# Learned estimates of DFT results (not calculations)

- CaCCl4 (C2): ML-r2SCAN+U+rVV10 minimum lattice thermal conductivity 0.421 W m-1 K-1
- NbOsO4 (Cmmm): ML-r²SCAN cohesive energy with SOC 6.22 eV per atom
- PtMgTeO6 (P-31c): ML-r²SCAN m_pol (holes) 8.0 m0
- Zn4Ca4SrTe2Se2O7 (P3m1), for T = 300 K: ML-r²SCAN κL along c 1.71 W m-1 K-1
- CuCdSe2O6 (P21/c): ML-r2SCAN shifted to the HSE06 gap Abbe coefficient 31.5
- MgSnN2 (I-42d): ML-r2SCAN shifted to the HSE06 gap optical absorption coefficient for vertical transitions at a wavelength of 589 nm 0.8 per μm
- AuNi8Sr3 (C2/m): ML-r²SCAN plasma frequency along the direction where it is highest 2.84 eV
- Cs3K4BaTl2Br15 (Fdd2): ML-r2SCAN+rVV10 electron effective mass me* along the c direction 0.85 m0